Estimates, from a fitted model

Table. ML-estimated E_g [electron-volts].
AgLaBaO₃: 3.3
ZnSe₀.₉S₀.₁: 2.7
K₂Cd₀.₂Ba₀.₈Au₄S₄: 2.5
MoSe₁.₇Te₀.₃: 1.4
Ge0.94Sn0.06O2: 4.5
Cs₃Co₀.₇Ni₀.₃I₅ (space group Pnma): 2.3
Sc₄Cu₃EuO₁₂: 1.7
Gd₁.₉₆Eu₀.₀₄O₂S: 4.6
Ca₀.₈₅Sr₀.₁₅MgZnN₂ (space group P3̄m1): 2.5
KRbS: 2.9
Al0.79B0.21N: 5.9
In₁.₉₄Fe₀.₀₆Te₂MoO₁₀: 3.2
Cd₀.₁Ni₀.₉Br₂: 2.8
LiFe0.96Ca0.04Si2O6: 2.9
SrGe(BrO3)4: 4.9
SrAg₂SiSe₄: 1.6
ZnW₀.₇S₀.₃O₄: 4.1
Li₂GeS₂O₈ (space group P2₁/c): 6.4
HgBeS₀.₆Te₁.₄: 1.4
ZrAgBiSe4: 0.77
B₀.₀₆Fe₁.₉₄O₃: 2.2
Ni₄BiB₃O₁₀: 3.1
WSr₆O₈: 1.9
CaCo₂O₁₄Si₃V₂: 2.2